Estimates, from a fitted model

Columns: ML-estimated band gap [eV]; ML-estimated melting point [K]; ML-estimated elastic modulus [GPa]; ML-estimated characteristic Debye temperature [K]
Cu₂GeS₂.₄₇Se₀.₅₃ 1.54, 1100, 79, 303
triclinic Na₂AsAgSe₄ (space group No. 2) 1.67, 750, 24, 172
orthorhombic Zn₃Sn₁.₉₃As₁.₀₇Se₈ (space group No. 62) 1.59, 1000, 42, 201
Fe₂CaP₂O₈ 3.34, 1400, 110, 496
K₂Al₂S₆Si 3.98, 1100, 32, 270
BaPd₀.₄Mn₀.₆I₄O₁₂ 2.05, 820, 44, 223
Zr0.01Sn0.99O2 3.86, 2200, 260, 556
Cr₂FeKO₈ 1.51, 1000, 49, 323
Mg₃Sb₀.₉₂P₀.₀₈N 1.01, 1600, 140, 476
Ba1.96Ca0.04NiWO6 3.21, 2200, 190, 409
SrCrSF 1.20, 1600, 90, 332
K4Zr2.94Co0.06Se15 1.77, 1000, 32, 187
KAu(VO3)4 1.72, 960, 61, 318
WSe0.15S1.85 (space group R3m) 2.01, 1700, 110, 270
InMg₃Sb₃ 0.71, 970, 46, 214
tetragonal K₂PdI₄ (potassium tetraiodopalladate(II)) (space group No. 123) 1.30, 720, 14, 119
MnSb₂H₁₂ 3.34, 330, 20, 218
KAuI3.6Br0.4O12 2.69, 640, 36, 205
Ag2HgSiO2.4Se1.6 1.88, 1100, 46, 189
Cs4SrSi3Se9 2.77, 1000, 23, 145
monoclinic CuInSe₀.₆S₁.₄ (space group No. 5) 1.31, 1300, 67, 253
Co₁.₈B₀.₂O₃ 1.21, 1500, 220, 571
Cu9Yb2P6C2O31 3.17, 1400, 110, 430
FeTe1.88S0.12 0.32, 1300, 160, 345
Ti₄Nd₄BaO₁₅ 3.70, 1900, 210, 480
Ge₂TeH₂O₂ 2.47, 560, 26, 205
Ag₂Te₄Zn₃ 1.65, 1200, 50, 185
ReSe0.8Te1.2 0.67, 1600, 80, 200
CoCrO₃ 1.30, 1600, 200, 534
Zn₀.₅₅Mg₂.₄₅Sb₂ 0.68, 1200, 46, 236
ScPBe₂S₆ 2.55, 1300, 60, 359
Mn₃Sc₃Si₂Sb₃O₇ 1.16, 1600, 100, 350